Surrogate-model predictions (not simulated directly)

## tetragonal CuMnAs(001)/monoclinic MgWO4(110) contact
ML-r2SCAN+rVV10 with HSE06 band edges results
remark: this method failed a lab check
n-type SBH: 0.46 eV

## monoclinic TaSb2(10-1)/orthorhombic Sr2Ge(001) contact
ML-r2SCAN+rVV10 with HSE06 band edges results
remark: this method failed a lab check
n-type SBH: 0.60 eV

## rutile RuO2(110)/cubic GeTe(100) contact
ML-r2SCAN+rVV10 with HSE06 band edges results
remark: this method failed a lab check
n-type SBH: 0.47 eV

## hexagonal Ti2AlC(0001)/tetragonal BiOF(001) contact
ML-r2SCAN+rVV10 with HSE06 band edges results
remark: this method failed a lab check
n-type SBH: 1.09 eV

## cubic ZrMo2(110)/tetragonal MgSiAs2(100) contact
ML-r2SCAN+rVV10 with HSE06 band edges results
remark: this method failed a lab check
n-type SBH: 0.76 eV

## fcc Al(100)/tetragonal Sr4P2O(001) contact
ML-r2SCAN+rVV10 with HSE06 band edges results
remark: this method failed a lab check
n-type SBH: 0.51 eV

## fcc Pt(100)/trigonal La2O3(01-11) contact
ML-r2SCAN+rVV10 with HSE06 band edges results
remark: this method failed a lab check
n-type SBH: 3.04 eV

## bcc Ta(100)/rock-salt KH(100) contact
ML-r2SCAN+rVV10 with HSE06 band edges results
remark: this method failed a lab check
n-type SBH: 0.39 eV

## B2 YAg(110)/triclinic In4Sn3O12(001) contact
ML-r2SCAN+rVV10 with HSE06 band edges results
remark: this method failed a lab check
n-type SBH: -0.71 eV

## tetragonal NbAs(001)/rhombohedral NaNO3(0001) contact
ML-r2SCAN+rVV10 with HSE06 band edges results
remark: this method failed a lab check
n-type SBH: 0.90 eV

## L12 ScRh3(100)/delafossite CuCrO2(1-102) contact
ML-r2SCAN+rVV10 with HSE06 band edges results
remark: this method failed a lab check
n-type SBH: 1.64 eV

## tetragonal NbP(001)/tetragonal Ga2AsP(100) [zincblende (110)] contact
ML-r2SCAN+rVV10 with HSE06 band edges results
remark: this method failed a lab check
n-type SBH: 1.25 eV

## hexagonal AlB2(0001)/tetragonal K2HgO2(101) contact, coincidence cell 3
ML-r2SCAN+rVV10 with HSE06 band edges results
remark: this method failed a lab check
n-type SBH: 2.52 eV

## orthorhombic Hf3AlN(001)/tetragonal KInTe2(100) contact
ML-r2SCAN+rVV10 with HSE06 band edges results
remark: this method failed a lab check
n-type SBH: 0.11 eV

## I41md TaP(101) on Fd-3m C(100), fit 3
ML-r2SCAN+rVV10 with HSE06 band edges results
remark: this method failed a lab check
n-type SBH: 4.19 eV

## P21/m HfTe3(001) on F-43m CdTe(100)
ML-r2SCAN+rVV10 with HSE06 band edges results
remark: this method failed a lab check
n-type SBH: 1.23 eV

## Pnma Ni2Si(001) on P42/mnm NiF2(100)
ML-r2SCAN+rVV10 with HSE06 band edges results
remark: this method failed a lab check
n-type SBH: 2.77 eV

## Pnma NiGe(101) on P63/mmc InGaO3(0001)
ML-r2SCAN+rVV10 with HSE06 band edges results
remark: this method failed a lab check
n-type SBH: 0.06 eV

## hexagonal TiSe(10-10)/cubic InP(110) contact
ML-r2SCAN+rVV10 with HSE06 band edges results
remark: this method failed a lab check
n-type SBH: 0.30 eV

## MoSi2-type TaNi2(001)/cubic CdSe(110) contact
ML-r2SCAN+rVV10 with HSE06 band edges results
remark: this method failed a lab check
n-type SBH: -0.29 eV

## δ-Ni2Si(001)/cubic CdF2(110) contact, coincidence cell 2
ML-r2SCAN+rVV10 with HSE06 band edges results
remark: this method failed a lab check
n-type SBH: 0.33 eV

## fcc Pb(100)/trigonal BaSb2O6(10-12) contact
ML-r2SCAN+rVV10 with HSE06 band edges results
remark: this method failed a lab check
n-type SBH: 0.92 eV

## orthorhombic Mo2C(010)/monoclinic BiS2(10-1) contact
ML-r2SCAN+rVV10 with HSE06 band edges results
remark: this method failed a lab check
n-type SBH: 0.61 eV

## fluorite-type NiSi2(111)/rhombohedral ZrCl2(0001) contact
ML-r2SCAN+rVV10 with HSE06 band edges results
remark: this method failed a lab check
n-type SBH: 1.11 eV